Surrogate-model predictions

We ran ML-estimated r2SCAN on silicon-vacancy-assisted migration of silicon-site fluorine in diamond-cubic silicon (Fd3̄m, #227) (charge state +1) and found that its migration barrier is 2.27 eV.
We ran ML-HSE06 on P on C's site next to interstitial Cl in C (Fd-3m) (remark: shallow levels aren't counted) and found that its transition level above valence band (+1/0) is 2.95 eV.
We ran ML-predicted HSE06 on the iron-aluminum pair (FeGa–AlGa) in monoclinic gallium oxide and found that its binding energy (positive if they attract) (Al_Ga(0) + Fe_Ga(-1) → Al_Ga–Fe_Ga(-1)) is 0.01 eV.
When niobium diffusing interstitially in rock-salt magnesium oxide (Fm3̄m, #225) (charge state +5) is calculated with ML-r2SCAN, the migration barrier is 3.64 eV.
We ran estimated r2SCAN on iron diffusing interstitially in cuprite cuprous oxide (Pn3̄m, #224) (charge state 0) and found that its migration barrier is 0.53 eV.
When the copper-germanium pair (Cuᵢ–Ge_Si) in quartz (silica) (P3₂21, #154) is calculated with estimated HSE06 (remark: shallow levels aren't counted), the transition level above valence band (+2/+1) is 1.32 eV.
We ran ML-predicted HSE06 on Li on Be's site next to Ta on Be's site in wurtzite BeO (P63mc) and found that its binding energy (positive if they attract) (between neutral defects) is 7.28 eV.
We ran ML-predicted HSE06 on the nickel-niobium pair (Niᵢ–Nb_Ti) in rutile titanium dioxide and found that its binding energy (positive if they attract) (Nb_Ti(+1) + Ni_i(+2) → Nb_Ti–Ni_i(+3)) is -0.05 eV.